ML estimates for real and hypothetical materials.

With ML-r2SCAN+D4, we obtain for the (110) surface of Li2BiAsS4 (Pmn21) a surface energy of 0.31 J/m².

With ML-r2SCAN+rVV10, we obtain for the (10$\bar{1}$) facet of K$_{2}$GeSnBr$_{2}$Cl$_{4}$ (P2$_{1}$/c) a surface energy of 0.20 J/m².